A: PtGeTe3 has an ML-estimated fundamental band gap of 0.56 eV.
A: Rh0.88V0.12 (space group Fm-3m, no. 225) has an ML-estimated bulk modulus K of 260 GPa.